{"compound": "rhombohedral Co2CrRh3O8", "space_group": "R-3m", "method": "ML-r²SCAN+U and HSE06", "high-frequency dielectric constant ε∞": 6.00}
{"compound": "crystalline Zr3MoC4 on amorphous ZrO2", "method": "ML-r2SCAN", "remark": "a learned potential made the glass", "unrelaxed interfacial separation energy per unit area [J m-2]": 2.07}